A fitted model's guesses for materials that may not exist

1. AlZr₆N₃ (P2₁/m): ML-r2SCAN meta-GGA K/μ 2.0
2. Ni₆PtZn (Pm-3): ML-r2SCAN meta-GGA K/μ 2.4
3. ScMo₆Cl₁₃ (P-1): ML-r2SCAN+U K/μ 1.8
4. Ca₃As₅Ru₂O₁₅ (P1): ML-r2SCAN meta-GGA K/μ 2.2
5. BO₂ (Cc): ML-r2SCAN+U K/μ 1.4
6. Sc₄AgTi₃ (P4/mmm): ML-r2SCAN meta-GGA K/μ 2.0
7. AgNaCdSiSe₄ (P2₁): ML-r2SCAN meta-GGA K/μ 3.1
8. ScCu8Zn4 (I4/mmm): ML-r2SCAN meta-GGA K/μ 3.1
9. PdCd (P4/mmm): ML-r2SCAN meta-GGA K/μ 2.9
10. Li₅CoH₈ (I4/mmm): ML-r2SCAN meta-GGA K/μ 1.3
11. CeSiBSe5 (P31): ML-r2SCAN+U K/μ 1.8
12. LiBiSiS₄ (P4/nnc): ML-r2SCAN meta-GGA K/μ 1.8